Properties predicted by machine learning for real and hypothetical materials (not first-principles results).

When Er and Sc on each other's sites in Sm2ErScP4 (P2/m) (charge: 0) is calculated with ML-r²SCAN, the site-exchange energy for two neighboring atoms is -0.04 eV. We ran ML-r2SCAN+rVV10 on the barium–gold anti-site defect pair in Ba2Au (R-3m) (charge: 0) and found that its site-exchange energy for two neighboring atoms is 2.93 eV. We ran ML-r²SCAN on Sc and Ba on each other's sites in Ba3Sc(BO3)3 (R-3) (charge: 0) and found that its site-exchange energy for two neighboring atoms is 2.64 eV. We ran ML-r2SCAN+rVV10 on the strontium–barium anti-site defect pair in BaSrTe2 (R-3m) (charge: 0) and found that its site-exchange energy for two neighboring atoms is 0.03 eV. When the aluminum–hafnium anti-site defect pair in HfAl8C7 (R3m) (charge: 0) is calculated with ML-r²SCAN, the site-exchange energy for two neighboring atoms is 1.82 eV. We ran ML-r²SCAN on the arsenic–niobium anti-site defect pair in NbAs2 (I4/mmm) (charge: 0) and found that its site-exchange energy for two neighboring atoms is 4.00 eV. When the tin–calcium anti-site defect pair in Ca3Sn5S12 (Ia-3d) (charge: 0) is calculated with ML-r2SCAN+rVV10, the site-exchange energy for two neighboring atoms is 0.43 eV. When the boron–niobium anti-site defect pair in BNbO4 (C2/m) (charge: 0) is calculated with ML-r2SCAN+U, the site-exchange energy for two neighboring atoms is 3.08 eV.